# A fitted model's guesses for real and hypothetical materials

## CaS(100) (Fm-3m) covered by Ti3AlC(100) (Pm-3m)
ML-r²SCAN+rVV10 results
remark: this method failed a lab check
work of separation W_sep: 1.1 J m⁻²

## YCoB4 (space group Pbam, No. 55), neutral V_Co, Co-rich
ML-DFT-r2SCAN results
E_f: 2.3 eV

## NaMgF3(001) (Pnma) on SnO2(110) (P4_2/mnm), coincidence cell 2
ML-r²SCAN+rVV10 with HSE06 band edges results
valence-band edge of NaMgF3 above that of SnO2: -3.0 eV

## Li3Pm2TlSn (space group R3m, No. 160)
ML-DFT-r2SCAN results
remark: 4f levels left out
estimated VBM–CBM gap: 0.0 eV